ML-hybrid DFT (HSE06) predicts that a Mg_{In} center in BiInTe₃ (P2/m) (remark: further charges may be stable) has a transition level ε(0/-) measured from the VBM of 0.00 eV.
ML-r2SCAN+rVV10 with HSE06 band edges gives monolayer SnO on Mo(111) (remark: this method failed a lab check) a φBn of 1.82 eV.